Estimated by a model fitted to DFT

We ran ML-estimated HSE06 on an iron-on-hafnium substitution paired with a native hafnium interstitial (Fe(Hf)–Hf(i)) in monoclinic HfO2 [#14] (remark: shallow levels aren't counted) and found that its charge-state transition level (+1/0) under the CBM is 1.37 eV.